Q: What does ML-DD-RSH-CAM give for interstitial H in Lu(SeO3)F (space group P21/m) (remark: further charges may be stable)?
A: The ε(0/+) − E_v is 4.2 eV.

Task: estimate the ML-r²SCAN with HSE06 band edges result for Al on Ti's site in BaTiO3 (space group R3m) (remark: further charges may be stable).
Answer: ε(0/+) − E_v 0.7 eV

Task: estimate the ML-HSE result for H_i in SrMn2As2 (space group Pnma) (remark: further charges may be stable).
Answer: ε(0/+) − E_v 0.4 eV

Q: What does ML-DD-RSH-CAM give for F_Te in MoTe2 (molybdenum ditelluride) (space group P63/mmc) (remark: further charges may be stable)?
A: The ε(0/+) − E_v is 0.5 eV.

Task: estimate the ML-HSE result for V_N in BeWN2 (space group P63/mmc) (remark: further charges may be stable).
Answer: ε(0/+) − E_v 0.5 eV

Q: What does ML-HSE give for Se_i in ordered Hg0.5Zn0.5Se (space group I-42d) (remark: further charges may be stable)?
A: The ε(0/+) − E_v is 0.4 eV.

Task: estimate the ML-HSE result for Ra_i in Ra2Pa2O7 (space group Cmcm) (remark: further charges may be stable).
Answer: ε(0/+) − E_v 4.0 eV

Task: estimate the ML-r²SCAN with HSE06 band edges result for B_Ga in ordered AgIn0.5Ga0.5O2 (space group P-3m1) (remark: further charges may be stable).
Answer: ε(0/+) − E_v 0.4 eV

Q: What does ML-DD-RSH-CAM give for Ge_Zn in double perovskite La2ZnPtO6 (remark: further charges may be stable)?
A: The ε(0/+) − E_v is 2.8 eV.

Task: estimate the ML-HSE result for Nb vacancy in Ag3NbTe4 (space group P-43m) (remark: further charges may be stable).
Answer: ε(0/+) − E_v 0.2 eV

Q: What does ML-r²SCAN+rVV10 with HSE06 band edges give for Y_Ge in GeSe2 (germanium diselenide) (space group I-42d) (remark: further charges may be stable)?
A: The ε(0/+) − E_v is 0.4 eV.

Task: estimate the ML-HSE result for Cl_O in Te4O9 (space group R-3) (remark: further charges may be stable).
Answer: ε(0/+) − E_v 2.9 eV

Q: What does ML-HSE give for Ge_B in BPO4 (boron phosphate) (space group I-4) (remark: further charges may be stable)?
A: The ε(0/+) − E_v is 5.6 eV.

Q: What does ML-r²SCAN with HSE06 band edges give for Sr_Hf in Sr3HfV2O9 (space group C2) (remark: further charges may be stable)?
A: The ε(0/+) − E_v is 0.7 eV.

Q: What does ML-DD-RSH-CAM give for As_Ge in Ge2SeO (space group Pmc21) (remark: further charges may be stable)?
A: The ε(0/+) − E_v is 1.4 eV.

Task: estimate the ML-HSE result for Cl_O in BaBi2B4O10 (space group P21/c) (remark: further charges may be stable).
Answer: ε(0/+) − E_v 3.6 eV